ML-r2SCAN+rVV10 gives As6 Hf1 Sc2 Sr3 (#12) an optical dielectric constant (imaginary part, 633 nm) of 9.6.
ML-DFT (r2SCAN) gives Ta3NbRh2 (P4/mmm) an optical dielectric constant (imaginary part, 633 nm) of 27.0.
ML-DFT (r2SCAN) predicts that Rh4B3 (R-3m) has an optical dielectric constant (imaginary part, 633 nm) of 17.2.
ML-DFT (r2SCAN) predicts that Y$_{2}$Sc$_{6}$P$_{3}$HC$_{4}$ (#10) has an optical dielectric constant (imaginary part, 633 nm) of 10.6.
ML-DFT (r2SCAN) gives Mg2 Si9 Ta1 (#123) an optical dielectric constant (imaginary part, 633 nm) of 34.1.
ML-DFT (r2SCAN) gives La2Cu4AlSn3 (P-4m2) an optical dielectric constant (imaginary part, 633 nm) of 17.9.
ML-DFT (r2SCAN) predicts that Sn2AuZn (P4/mmm) has an optical dielectric constant (imaginary part, 633 nm) of 21.7.
ML-DFT (r2SCAN) gives Ca1 La1 Pd1 Zn1 (#227) an optical dielectric constant (imaginary part, 633 nm) of 10.1.
ML-DFT (r2SCAN) predicts that B4 C9 Li3 Y8 (#10) has an optical dielectric constant (imaginary part, 633 nm) of 6.2.
ML-DFT (r2SCAN) predicts that Mg2Mn3Cu8Ag6Pt9 (R-3) has an optical dielectric constant (imaginary part, 633 nm) of 19.2.
ML-DFT (r2SCAN) predicts that Cu8 Sn3 Zn1 (#160) has an optical dielectric constant (imaginary part, 633 nm) of 25.5.
ML-DFT (r2SCAN) gives Sc5Ir2Ga5 (Immm) an optical dielectric constant (imaginary part, 633 nm) of 20.0.
ML-DFT (r2SCAN) gives Ca2Al (Fm-3m) an optical dielectric constant (imaginary part, 633 nm) of 10.6.
ML-DFT (r2SCAN) predicts that Zr5TaRh6 (C2/m) has an optical dielectric constant (imaginary part, 633 nm) of 23.6.
ML-r2SCAN+rVV10 gives ordered TlTe$_{0.75}$Se$_{0.25}$ (#140) an optical dielectric constant (imaginary part, 633 nm) of 19.3.
ML-DFT (r2SCAN) gives Ag1 Ba2 Co1 (#38) an optical dielectric constant (imaginary part, 633 nm) of 14.3.
ML-DFT (r2SCAN) gives C2 Fe6 Si6 Ti6 U3 (#139) an optical dielectric constant (imaginary part, 633 nm) of 22.4.
ML-DFT (r2SCAN) predicts that Be6 In1 Mg12 (#148) has an optical dielectric constant (imaginary part, 633 nm) of 17.3.
ML-DFT (r2SCAN) gives CaPbSi3 (I4mm) an optical dielectric constant (imaginary part, 633 nm) of 20.1.
ML-DFT (r2SCAN) gives Al3 Co2 Pd1 Tc6 Y6 (#189) an optical dielectric constant (imaginary part, 633 nm) of 24.9.
ML-DFT (r2SCAN) predicts that Ag4 Co1 Ir1 O2 Pt18 (#14) has an optical dielectric constant (imaginary part, 633 nm) of 21.7.
ML-DFT (r2SCAN) gives Dy4Al3Ni6SbPd2 (I-42m) an optical dielectric constant (imaginary part, 633 nm) of 18.0.
ML-DFT (r2SCAN) gives Ge1 Mn3 Zr2 (#194) an optical dielectric constant (imaginary part, 633 nm) of 23.0.
ML-DFT (r2SCAN) gives Mn8Be2Tl2Fe10Au (P-4m2) an optical dielectric constant (imaginary part, 633 nm) of 19.3.
ML-DFT (r2SCAN) gives SrZn3Si3 (R-3m) an optical dielectric constant (imaginary part, 633 nm) of 16.0.
ML-DFT (r2SCAN) predicts that Mg3 Pd7 Pt2 Sr9 (#5) has an optical dielectric constant (imaginary part, 633 nm) of 10.3.
ML-DFT (r2SCAN) gives Na3 Y5 (#193) an optical dielectric constant (imaginary part, 633 nm) of 13.2.
ML-DFT (r2SCAN) predicts that Fe14SnSi (P-6m2) has an optical dielectric constant (imaginary part, 633 nm) of 21.6.
ML-DFT (r2SCAN) gives Cu9 Ir4 Ta3 Zn2 (#164) an optical dielectric constant (imaginary part, 633 nm) of 25.0.
ML-DFT (r2SCAN) predicts that V4CP2 (Pbam) has an optical dielectric constant (imaginary part, 633 nm) of 24.3.
ML-DFT (r2SCAN) predicts that Sc2RuPtAl4 (Amm2) has an optical dielectric constant (imaginary part, 633 nm) of 17.5.
ML-DFT (r2SCAN) gives Al1 Au1 Ca1 Sc2 (#123) an optical dielectric constant (imaginary part, 633 nm) of 14.7.